Properties predicted by machine learning (not first-principles results).

Crystal & Space group & System & Method & Remark & Result \\
\hline
orthorhombic ZrMg₁₄Al & Amm2 & - & ML-r²SCAN & - & formation energy 0.03 eV per atom \\
amorphous Cu87Fe13 oxynitride with 48% N & - & - & ML-r2SCAN+rVV10 & a learned potential made the glass & formation energy -0.26 eV/atom \\
orthorhombic Ba₂InAlO₅ & Cmc2₁ & - & ML-HSE & - & estimated band gap 4.12 eV \\
a-Ba₄₆.₉La₂.₅O₅₀.₆ & - & - & ML-r²SCAN & a learned potential made the glass & static dielectric constant 18.0 \\
FePOCr & Pca21 & - & ML-HSE & - & estimated band gap 0.05 eV \\
tetragonal Ti₂Cd(001) surface & I4/mmm & - & ML-r²SCAN & - & surface energy 1.46 J/m² \\
orthorhombic Cd₃OS₂ & Fdd2 & O on the Cd site (OCd) & ML-DD-RSH-CAM & further charges may be stable & transition level above valence band (0/-1) 1.98 eV \\
a-Mg₁₃.₅Ta₁₂.₈Al₁₁.₃O₆₂.₄ & - & - & ML-r²SCAN & a learned potential made the glass & formation energy -2.99 eV/atom \\
monolayer ZrSe2 on PtTe2 & - & - & ML-r2SCAN+rVV10 with HSE06 band edges & this method failed a lab check & electron barrier 0.23 eV \\
Au3Cu on Ga2AsP(110) & - & - & ML-r²SCAN & - & interface energy 0.69 J/m² \\
Hf4PbC3 & P63/mmc & - & ML-r2SCAN+rVV10 & - & estimated band gap 0.00 eV \\
monoclinic Mg₃Al₂Zn₂SiGe₄As₁₂ & C2/c & vacancy on the Mg sublattice (VMg) & ML-r2SCAN with HSE06 band edges & further charges may be stable & transition level above valence band (0/-1) 0.21 eV \\
monoclinic lanthanum tetraphosphate & C2/c & - & ML-r2SCAN+U & - & bulk modulus 68 GPa \\
chalcopyrite silver aluminum telluride & - & Ag–Al antisite pair, charge: 0 & ML-r2SCAN+rVV10 & - & energy to exchange two nearby atoms 1.43 eV \\
cubic MgHfFe₄(311) surface & F4̄3m & - & ML-r²SCAN & - & surface energy 2.13 J/m² \\
cubic Y₄Ru₃Pt₉ & Pm3̄m & - & ML-r²SCAN & - & formation energy -0.80 eV per atom \\
monoclinic Sr₂MgCa₃(001) surface & Cm & - & ML-RPBE & - & adsorption energy of N by RPBE -1.27 eV \\
amorphous In2O3 on Si & - & - & ML-r2SCAN with hybrid band edges & a learned potential made the glass; this method failed a lab check & electron barrier -1.58 eV \\
body-centered cubic tungsten & - & isolated Y impurity & ML-r²SCAN & - & heat of solution from its element 2.49 eV \\
SrHCl(001) [P4/nmm]/MgF₂(100) [P4₂/mnm] stack & - & - & ML-r2SCAN+rVV10 with HSE06 band edges & - & valence offset (film less substrate) 4.67 eV \\
Sc₂Pt/α-Ga₂O₃(0001) & - & - & ML-r²SCAN & - & interface energy -5.08 J/m² \\
orthorhombic silver metasilicate & P2₁2₁2₁ & interstitial Ag (Agᵢ) & ML-r2SCAN with HSE06 band edges & further charges may be stable & transition level above valence band (+1/0) 1.81 eV \\
C4H4P8 & P21/c & - & ML-r2SCAN+rVV10 & - & mean electron effective mass 0.98 electron masses \\
tetragonal Ba₄Nb₄O₁₁(001) surface & P4/mmm & - & ML-r²SCAN & - & surface energy 0.90 J/m² \\
orthorhombic antimony selenide & Pnma & Se–Sb antisite pair, charge: 0 & ML-r2SCAN+rVV10 & - & energy to exchange two nearby atoms 2.03 eV \\
P-31m Ta2N(10-10) on Fm-3m NaCl(100) & - & - & ML-r2SCAN+rVV10 & this method failed a lab check & work of separation 0.82 J/m² \\
trigonal Mg₆Zr₄NbGaRh₉ & P3̄m1 & - & ML-r²SCAN & - & plasma frequency 2.98 eV \\
Tl2GeSe3 & C2/c & (11-1) surface, from the bulk band edges & ML-HSE & - & ionization potential 5.09 eV \\
monoclinic Hf₅Se₈ & Cm & - & ML-HSE & - & estimated band gap 0.00 eV \\
orthorhombic Tb₂CoSn₄ & Amm2 & - & ML-r²SCAN & - & plasma frequency 3.03 eV \\
monoclinic TlSnBrF₂ & P2₁/m & - & ML-r2SCAN+rVV10 & - & bulk modulus 20.8 GPa \\
CsCl(100) [Pm3̄m] on NaYS₂(101̄4) [R3̄m] & - & - & ML-r2SCAN+rVV10 & this method failed a lab check & work of separation 0.40 J/m² \\